{"compound": "InRu2O4(IO3)3", "space_group": "Ima2", "method": "ML-hybrid DFT (HSE06)", "estimated band gap Eg [eV]": 2.18}